At the ML-r²SCAN with HSE06's shift level, amorphous As19Sb10S39Ga32 (remark: a learned potential made the glass; this method failed a lab check) shows an estimated E_Tauc of 1.29 eV.